Estimated by a model fitted to DFT

TaSi₂(0001) grown on Nb₃Te(111); ML-estimated r2SCAN+rVV10; interfacial work of separation: 3.9 J/m²
ScB₂(0001) grown on Ge₄As₂Te₇(0001); ML-estimated r2SCAN+rVV10 (remark: this method failed a lab check: work of separation); interfacial work of separation: 2 J/m²
hexagonal YSi₂(112̄0) grown on NbRh₃(110); ML-estimated r2SCAN+rVV10; interfacial work of separation: 4.5 J/m²
Ti₃AlN(100) grown on NdGa₂(101̄2); ML-estimated r2SCAN+rVV10; interfacial work of separation: 2.7 J/m²